## NbHfSe$_4$ (#10)
ML-r2SCAN+rVV10 results
cohesive energy: 5.29 eV/atom

## VRbOCl$_4$ (#5)
ML-r2SCAN+SOC results
r2SCAN gap with the coupling: 1.52 eV

## sodium thioantimonate(III) (#33)
ML-r2SCAN meta-GGA results
largest longitudinal g: 63 mV m/N

## amorphous Si52Te48
ML-r2SCAN+rVV10 results
remark: a learned potential made the glass
mean bond length: 2.482 Å

## Fe$_4$EuSrAs$_4$ (#21)
ML-r2SCAN meta-GGA results
resistivity times mean free path: 113 ×10⁻¹⁶ Ω m²

## MgAgTlF$_6$ (#102)
ML-r2SCAN meta-GGA results
r2SCAN gap without the coupling: 1.03 eV

## AuPt$_3$Sr$_2$Si$_4$ (#115)
ML-r2SCAN meta-GGA results
interband ε2 (1.5 eV): 20.2

## VY$_3$B$_7$ (#63), neutral v$_{B}$ center, B-rich conditions
ML-r2SCAN meta-GGA results
unrelaxed formation energy: 2.91 eV